Surrogate-model predictions

{"formula": "Pd(110) on top of Ni(110)", "xc": "surrogate r2SCAN+rVV10", "work of separation [J/m²]": 3.68}
{"formula": "LaRh₂(111) on top of TiAl₃(001)", "xc": "surrogate r2SCAN+rVV10", "work of separation [J/m²]": 3.11}
{"formula": "CuCrO₂(112̄0) on top of Ag₂O₃(110)", "xc": "surrogate r2SCAN+rVV10", "work of separation [J/m²]": 2.06}
{"formula": "TaRu(111) on top of SrAgP(0001)", "xc": "surrogate r2SCAN+rVV10", "remark": "this method failed a lab check: work of separation", "work of separation [J/m²]": 3.41}
{"formula": "Im-3m Cr(100) on I-43m Li3NbO4(100)", "xc": "surrogate r2SCAN+rVV10", "remark": "this method failed a lab check: work of separation", "work of separation [J/m²]": 2.19}
{"formula": "Ti₃O(0001) on top of CuInTe₂(001)", "xc": "surrogate r2SCAN+rVV10", "remark": "this method failed a lab check: work of separation", "work of separation [J/m²]": 2.54}
{"formula": "tetragonal YSi₂(103) on top of Re(0001)", "xc": "surrogate r2SCAN+rVV10", "work of separation [J/m²]": 3.49}
{"formula": "HfIr₃(111) on top of monoclinic MoO₂(010)", "xc": "surrogate r2SCAN+rVV10", "work of separation [J/m²]": 2.98}
{"formula": "RbHoSe₂(0001) on top of Ag₂BaS₂(0001)", "xc": "surrogate r2SCAN+rVV10", "work of separation [J/m²]": 0.67}
{"formula": "V₅Si₃(110) on top of GdVO₄(100)", "xc": "surrogate r2SCAN+rVV10", "remark": "this method failed a lab check: work of separation", "work of separation [J/m²]": 2.16}
{"formula": "Fm-3m Pt(110) on Fm-3m K2PtCl6(110)", "xc": "surrogate r2SCAN+rVV10", "remark": "this method failed a lab check: work of separation", "work of separation [J/m²]": 0.87}
{"formula": "ZnSb(010) on top of LaScO₃(111)", "xc": "surrogate r2SCAN+rVV10", "work of separation [J/m²]": 0.71}
{"formula": "TiTc(110) on top of MgO(100)", "xc": "surrogate r2SCAN+rVV10", "remark": "this method failed a lab check: work of separation", "work of separation [J/m²]": 0.87}
{"formula": "MgV₂O₆(101̄) on top of cubic HfO₂(111)", "xc": "surrogate r2SCAN+rVV10", "work of separation [J/m²]": 1.21}
{"formula": "Ru₂Si(001) on top of LaRhO₃(100)", "xc": "surrogate r2SCAN+rVV10", "remark": "this method failed a lab check: work of separation", "work of separation [J/m²]": 3.43}
{"formula": "Hf(0001)/Sr₂TiO₄(001) (K2NiF4 structure)", "xc": "surrogate r2SCAN+rVV10", "remark": "this method failed a lab check: a work of adhesion's change between two substrates", "work of separation [J/m²]": 1.67}
{"formula": "AlB₂(101̄2) on top of Ga₂Te₅(100)", "xc": "surrogate r2SCAN+rVV10", "remark": "this method failed a lab check: work of separation", "work of separation [J/m²]": 0.69}
{"formula": "P4/mmm FePt(101) on P42/mnm MgF2(101)", "xc": "surrogate r2SCAN+rVV10", "remark": "this method failed a lab check: work of separation", "work of separation [J/m²]": 1.12}
{"formula": "LaCu₂(101̄0) on top of Li(111)", "xc": "surrogate r2SCAN+rVV10", "work of separation [J/m²]": 1.98}
{"formula": "NiSi₂(110) on top of Bi₂O₂Se(103)", "xc": "surrogate r2SCAN+rVV10", "remark": "this method failed a lab check: work of separation", "work of separation [J/m²]": 1.15}
{"formula": "P4132 Nb3Al2C(110) on Fm-3m GeTe(110)", "xc": "surrogate r2SCAN+rVV10", "remark": "this method failed a lab check: work of separation", "work of separation [J/m²]": 2.07}
{"formula": "MoP(101̄0) on top of PbF₄(001)", "xc": "surrogate r2SCAN+rVV10", "remark": "this method failed a lab check: work of separation", "work of separation [J/m²]": 1.85}
{"formula": "IrSi(010) on top of tetragonal GeO₂(110)", "xc": "surrogate r2SCAN+rVV10", "remark": "this method failed a lab check: work of separation", "work of separation [J/m²]": 2.53}
{"formula": "Zr₅Si₃(0001) on top of Ti₂InN(0001)", "xc": "surrogate r2SCAN+rVV10", "work of separation [J/m²]": 4.14}